Estimates, from a fitted model

# ML-estimated energy gap [eV]
La4Al3V3Te6S30 1.60
Na3Bi0.92Mg0.08 0.32
MnInGaSe2S2 2.61
RbTb9(Cd2Se9)2 1.90
CoAs4 0.27
Rb2HgSe2 2.63
CaPtTeS6 1.32
Li3Zn(AsO2)5 4.03